Predictions of a model fitted to DFT for known or invented materials (not calculations)

Task: estimate the ML-DFT (r2SCAN) result for Ba<sub>4</sub>CrMoN<sub>6</sub> [C2, #5].
Answer: electron polaron mass 2.77 m0

Task: estimate the ML-r²SCAN+rVV10 and r²SCAN result for NaCaAs [P-62m].
Answer: electron polaron mass 0.205 m0

Task: estimate the ML-DFT (r2SCAN) result for ScC<sub>6</sub>N<sub>9</sub> [Cmcm, #63].
Answer: electron polaron mass 2.81 m0

Task: estimate the ML-DFT (r2SCAN) result for BeSiN2 [Pna21].
Answer: electron polaron mass 0.60 m0

Q: What does ML-DFT (r2SCAN) give for Gd<sub>2</sub>VO<sub>2</sub>Se<sub>2</sub> [C2/m, #12]?
A: The electron polaron mass is 2.36 m0.

Task: estimate the ML-DFT (r2SCAN) result for La<sub>2</sub>Mg<sub>3</sub>N<sub>4</sub> [C2/c, #15].
Answer: electron polaron mass 1.36 m0

Task: estimate the ML-r²SCAN+rVV10 and r²SCAN result for Ba2Tb2ZrMn6S13 [Pnma].
Answer: electron polaron mass 1.74 m0

Q: What does ML-DFT (r2SCAN) give for Na<sub>2</sub>La<sub>3</sub>Nd<sub>3</sub>Sn<sub>2</sub>S<sub>14</sub> [Cm, #8]?
A: The electron polaron mass is 1.29 m0.

Q: What does ML-DFT (r2SCAN) give for Ag<sub>4</sub>Cd(BO<sub>3</sub>)<sub>2</sub> [P2<sub>1</sub>/c, #14]?
A: The electron polaron mass is 0.85 m0.

Q: What does ML-DFT (r2SCAN) give for Dy<sub>2</sub>ZnO<sub>4</sub> [C2/m, #12]?
A: The electron polaron mass is 0.78 m0.

Q: What does ML-DFT (r2SCAN) give for Ca<sub>2</sub>TcPb<sub>2</sub>BrO<sub>8</sub> [Pbam, #55]?
A: The electron polaron mass is 3.07 m0.

Task: estimate the ML-DFT (r2SCAN) result for ZnAl<sub>2</sub>SnSb<sub>4</sub> [P-1, #2].
Answer: electron polaron mass 0.164 m0

Q: What does ML-DFT (r2SCAN) give for Mg<sub>6</sub>ZrO<sub>8</sub> [Fm-3m, #225]?
A: The electron polaron mass is 0.59 m0.

Task: estimate the ML-DFT (r2SCAN) result for Ba<sub>3</sub>Ga<sub>2</sub>O<sub>6</sub> [I4/mmm, #139].
Answer: electron polaron mass 0.59 m0

Task: estimate the ML-DFT (r2SCAN) result for AgZn<sub>2</sub>AlS<sub>4</sub> [I-42m, #121].
Answer: electron polaron mass 0.240 m0

Task: estimate the ML-DFT (r2SCAN) result for ScTaO4 [C2/c].
Answer: electron polaron mass 4.8 m0